Estimates from a network trained on simulations for real and hypothetical materials:

compound; theory; remark; estimated optical band gap E_g from the Tauc plot [eV]
melt-quenched amorphous Al₀.₉₃Sc₀.₀₇O₀.₈₉₆N₀.₄₀₃; ML-r²SCAN with HSE06's shift; "a learned potential made the glass; this method failed a lab check"; 4.63
melt-quenched amorphous Al₀.₇Mg₀.₃O₀.₉₈₂N₀.₂₄₅; ML-r²SCAN with HSE06's shift; "a learned potential made the glass; this method failed a lab check"; 4.34
melt-quenched amorphous 40.5Y₂O₃–24.8Al₂O₃–34.7HfO₂ (mol%); ML-r²SCAN with HSE06's shift; "a learned potential made the glass; this method failed a lab check"; 5.65
melt-quenched amorphous La₂₆S₅₇Se₁₇; ML-r²SCAN with HSE06's shift; "a learned potential made the glass; this method failed a lab check"; 2.35
melt-quenched amorphous 61Y₂O₃–39Al₂O₃ (mol%); ML-r²SCAN with HSE06's shift; "a learned potential made the glass; this method failed a lab check"; 5.54
melt-quenched amorphous 69.9ZrO₂–20.5Al₂O₃–9.6HfO₂ (mol%); ML-r²SCAN with HSE06's shift; "a learned potential made the glass; this method failed a lab check"; 5.29
melt-quenched amorphous Ge₂₆S₃₃Nb₄₁; ML-r²SCAN with HSE06's shift; "a learned potential made the glass; this method failed a lab check"; 2.18
melt-quenched amorphous 88.3GeO₂–7.3Nb₂O₅–4.5Bi₂O₃ (mol%); ML-r²SCAN with HSE06's shift; "a learned potential made the glass; this method failed a lab check"; 4.79
melt-quenched amorphous Ge₅₀As₂₄Se₂₆; ML-r²SCAN with HSE06's shift; "a learned potential made the glass; this method failed a lab check"; 0.55
melt-quenched amorphous 40.2B₂O₃–30.8Nb₂O₅–29.1CaO (mol%); ML-r²SCAN with HSE06's shift; "a learned potential made the glass; this method failed a lab check"; 4.52
melt-quenched amorphous 69.7GeO₂–14.3Y₂O₃–16SiO₂ (mol%); ML-r²SCAN with HSE06's shift; "a learned potential made the glass; this method failed a lab check"; 4.89
melt-quenched amorphous Ge₂₀Si₃₂S₄₈; ML-r²SCAN with HSE06's shift; "a learned potential made the glass; this method failed a lab check"; 1.57